These calculated values have been blurred a little, so none is exact

Within approximate r2SCAN, interstitially diffusing Fe in the +3 charge state in rhombohedral LaAlO3 (unpaired electrons: 3) is found to have a long-range migration barrier (along [1 2 -1]) of 2.28 eV.

Within approximate r2SCAN, vacancy-mediated Ti_Au (V_Au partner) in Au (fcc) is found to have a diffusion barrier (in all three dimensions) of 1.01 eV.

The -3 state of In substituting Al and migrating via a Al vacancy in AlAs (F-43m) (zinc-blende) was studied in approximate r2SCAN, where its migration enthalpy (in all three dimensions) equals 1.34 eV.

Within approximate HSE06, N on the O site paired with a O vacancy, q = +1 in SrTiO3 (I4/mcm) (tetragonal) (remark: The test that the top is a first-order saddle didn't settle) is found to have a hopping barrier for long-range diffusion (in all three dimensions) of 1.47 eV.

Within approximate r2SCAN, interstitial Cl diffusion in ZrSiO4 (I41/amd) (zircon-type, charge -1) (remark: In r2SCAN a form with the displaced host atom further from the guest, or the host further rearranged, lies up to 0.5 eV below the lowest compact form) is found to have a rate-limiting migration barrier (along [0 0 1]) of 0.24 eV.

Within approximate HSE06, Ni in interstitial configuration in charge state 0 in Si2N2O (orthorhombic) is found to have a migration barrier (along [0 0 1]) of 0.52 eV.

Within approximate r2SCAN, the Ca interstitial in the +2 charge state in zinc-blende GaP is found to have a rate-limiting migration barrier (in all three dimensions) of 1.67 eV.

Within approximate r2SCAN, the +2 state of the Zr interstitial in HfSiO4 (I41/amd) (zircon-type) is found to have an activation energy for migration (along [0 0 1]) of 0.21 eV.

Within approximate HSE06, the 0 state of interstitially diffusing O in SiGe (ordered zinc-blende) (remark: The final single points moved r2SCAN's barrier by -0.16 eV, so it depends on the k-points, or on which electronic state a run finds) is found to have a migration barrier (in all three dimensions) of 2.5 eV.

F_O bound to a nearest-neighbour O vacancy with charge +3 in GeO2 (rutile) was studied in approximate r2SCAN (remark: The guest and the vacancy have formal charges of one sign, so they may repel, and be kept together only by the definition), where its migration barrier (along [0 0 1]) equals 1.74 eV.

Interstitial Co atoms in charge state 0 in YF3 (Pnma) (orthorhombic, unpaired electrons: 1) was studied in approximate HSE06, where its migration enthalpy (along [0 1 0]) equals 0.13 eV.

Within approximate r2SCAN, the Ge_Si–V_Si complex in charge state 0 in SiC (P63mc) (4H, unpaired electrons: 2) is found to have an activation energy for migration (at least along [2 1 0]) of 4.73 eV.

Ti_i, q = +4 in bixbyite Sc2O3 was studied in approximate r2SCAN (remark: r2SCAN's barrier changed by -0.44 eV from the smaller supercell to the larger, so it may not be converged in the cell's size; In r2SCAN a form with the displaced host atom further from the guest, or the host further rearranged, lies up to 0.1 eV below the lowest compact form), where its hopping barrier for long-range diffusion (in all three dimensions) equals 1.9 eV.

Within approximate r2SCAN, interstitial Mg atoms in the +2 charge state in Cu2O (Pn-3m) (cuprite) (remark: The lowest form's or the saddle's largest moves, in the smaller cell and then in HSE06, add up to over 0.8 Å, so HSE06's value is less sure) is found to have a migration enthalpy (in all three dimensions) of 0.19 eV.

The interstitial Na atom in charge state +1 in MoS2 (P63/mmc) (bulk 2H) was studied in approximate HSE06 (remark: r2SCAN's barrier changed by -0.16 eV from the smaller supercell to the larger, so it may not be converged in the cell's size), where its migration barrier (within the (0 0 1) plane) equals 0.26 eV.

Within approximate HSE06, migration of interstitial Mn in AlN (P63mc) (wurtzite, charge +2, unpaired electrons: 5) is found to have an energy barrier for diffusion (excluding formation) (within the (0 0 1) plane) of 1.89 eV.

Within approximate r2SCAN, the +3 state of B on interstitial sites in ZrO2 (tetragonal) (remark: With this defect the whole of the smaller supercell can distort from the tetragonal structure, and fall in r2SCAN by 0.2 eV) is found to have a migration barrier (within the (0 0 1) plane) of 0.32 eV.

Cl_Te with a neighbouring V_Te carrying total charge +1 in ZnTe (zinc-blende) was studied in approximate r2SCAN, where its diffusion barrier (in all three dimensions) equals 1.66 eV.

Within approximate r2SCAN, Si interstitial, q = +4 in Ga2O3 (C2/m) (β-phase) (remark: In r2SCAN a form with the displaced host atom further from the guest, or the host further rearranged, lies up to 0.2 eV below the lowest compact form) is found to have a rate-limiting migration barrier (along [0 0 1]) of 1.16 eV.

S in interstitial configuration, q = 0 in ZnO (wurtzite) was studied in approximate r2SCAN, where its long-range migration barrier (in all three dimensions) equals 0.62 eV.

The 0 state of the Ar interstitial in rhombohedral YOF was studied in approximate r2SCAN, where its kinetic barrier to long-range diffusion (within the (0 0 1) plane) equals 1.15 eV.

Within approximate r2SCAN, Pd migration by the interstitial mechanism in GaN (P63mc) (wurtzite, charge +2, unpaired electrons: 2) (remark: If the spin changes on the way, to 0 unpaired electrons, the barrier in r2SCAN could be as low as 0.41 eV; If the spin changes on the way, to 0 unpaired electrons, the barrier in HSE06 could be as low as 0.44 eV) is found to have a diffusion barrier (within the (0 0 1) plane) of 0.95 eV.

Vacancy-mediated chromium diffusion in NiSi (Pnma) (orthorhombic, on Ni's site, paired with a vacancy of Ni) was studied in approximate r2SCAN, where its migration barrier (along [0 1 0]) equals 2.28 eV.

Germanium hopping via vacancies in TaN (P-6m2) (WC-type, on Ta's site, paired with a vacancy of Ta) was studied in approximate r2SCAN, where its migration barrier (within the (0 0 1) plane) equals 3.1 eV.